ML-r²SCAN predicts that the (210) surface of Mg31ZnO32 in Pm-3m has an ESS − EV (filled surface states) of 0.346 eV.

ML-r²SCAN gives the (11-20) hexagonal La3NiBS7 surface in P63 an ESS − EV (filled surface states) of 0.206 eV.

ML-r²SCAN+rVV10 gives the (011) orthorhombic rubidium cadmium bromide surface in Pnma an ESS − EV (filled surface states) of 0.255 eV.

ML-r²SCAN+rVV10 gives the (310) cubic Li6MgI8 surface in Fm-3m an ESS − EV (filled surface states) of 0.298 eV.